Predictions of a model fitted to DFT for known or invented materials

1. P-6m2 TaN (11-20) deposited on R-3 In6WO12 (0001): ML-r2SCAN+rVV10 with HSE06 band edges (remark: this method failed a lab check) electron barrier height -0.03 eV
2. P-6m2 WC(11-20) on I-42m Zr3GeO8(001): ML-r2SCAN+rVV10 with HSE06 band edges (remark: this method failed a lab check) electron barrier height 1.63 eV
3. Im-3m W (110) deposited on P42/mnm MgSb2O6 (001): ML-r2SCAN+rVV10 with HSE06 band edges (remark: this method failed a lab check) electron barrier height 0.19 eV
4. Pm-3n W(100) on I4/mmm SrO2(001): ML-r2SCAN+rVV10 with HSE06 band edges (remark: this method failed a lab check) electron barrier height 2.59 eV
5. Im-3m Ta (100) deposited on Pm-3m BaSnO3 (100), fit 3: ML-r2SCAN+rVV10 with HSE06 band edges (remark: this method failed a lab check) electron barrier height -0.75 eV
6. I4/mcm Cr5B3 (112) deposited on R-3m RbHoS2 (0001): ML-r2SCAN+rVV10 with HSE06 band edges (remark: this method failed a lab check; 4f levels left out) electron barrier height 2.59 eV
7. P6322 Ni3N(0001) on Cmc21 Sr2Nb2O7(010): ML-r2SCAN+rVV10 with HSE06 band edges (remark: this method failed a lab check) electron barrier height 0.03 eV
8. P63/mcm Ti5Si3 (10-10) deposited on Cm InGa3N4 (010) [wurtzite (11-20)]: ML-r2SCAN+rVV10 with HSE06 band edges (remark: this method failed a lab check) electron barrier height 0.13 eV
9. Pm-3m YZn (110) deposited on I-42d ZnSnAs2 (110): ML-r2SCAN+rVV10 with HSE06 band edges (remark: this method failed a lab check) electron barrier height -0.01 eV
10. Im-3m Mo (110) deposited on Pnma Ca3SiO (100): ML-r2SCAN+rVV10 with HSE06 band edges (remark: this method failed a lab check) electron barrier height 0.72 eV
11. P4/mmm NbIr (101) deposited on P63mc AlN (0001)A, fit 2: ML-r2SCAN+rVV10 with HSE06 band edges (remark: this method failed a lab check) electron barrier height 2.88 eV
12. Pnnm PtGe2 (010) deposited on Pm-3m SrTiO3 (110): ML-r2SCAN+rVV10 with HSE06 band edges (remark: this method failed a lab check) electron barrier height 0.14 eV
13. Pm-3m RuAl (110) deposited on F-43m AlP (110): ML-r2SCAN+rVV10 with HSE06 band edges (remark: this method failed a lab check) electron barrier height 0.60 eV
14. Pnma Ni2Si (001) deposited on Pnma SrZrO3 (010): ML-r2SCAN+rVV10 with HSE06 band edges (remark: this method failed a lab check) electron barrier height 1.76 eV
15. P63/mmc NbSe2 (0001) deposited on I41/amd Mg2NF (001): ML-r2SCAN+rVV10 with HSE06 band edges (remark: this method failed a lab check) electron barrier height 2.96 eV
16. I41/amd WB (001) deposited on P42/nmc ZrO2 (100): ML-r2SCAN+rVV10 with HSE06 band edges (remark: this method failed a lab check) electron barrier height 1.94 eV
17. Fm-3m Ac (100) deposited on C2/c Bi2Se3O10 (110): ML-r2SCAN+rVV10 with HSE06 band edges (remark: this method failed a lab check) electron barrier height 0.94 eV
18. P63/mmc Mo2GaC (10-10) deposited on Fm-3m CaS (100): ML-r2SCAN+rVV10 with HSE06 band edges (remark: this method failed a lab check) electron barrier height 1.13 eV
19. Pnnm Pd2B(110) on P-3m1 HfS2(0001): ML-r2SCAN+rVV10 with HSE06 band edges (remark: this method failed a lab check) electron barrier height 0.27 eV
20. R3m NiS (10-11) deposited on Pnma CaTiO3 (100): ML-r2SCAN+rVV10 with HSE06 band edges (remark: this method failed a lab check) electron barrier height 0.62 eV
21. Fm-3m HoAs(100) on F-43m InSb(110): ML-r2SCAN+rVV10 with HSE06 band edges (remark: this method failed a lab check; 4f levels left out) electron barrier height -0.10 eV
22. I41/amd YSi2 (103) deposited on P42/mnm MgSb2O6 (100): ML-r2SCAN+rVV10 with HSE06 band edges (remark: this method failed a lab check) electron barrier height -0.25 eV
23. P63/mmc Er (0001) deposited on R-3m GaGeTe (0001): ML-r2SCAN+rVV10 with HSE06 band edges (remark: this method failed a lab check; 4f levels left out) electron barrier height 0.60 eV
24. Fm-3m Co2FeAl(111) on Pna21 BiInO3(100), fit 2: ML-r2SCAN+rVV10 with HSE06 band edges (remark: this method failed a lab check) electron barrier height 1.66 eV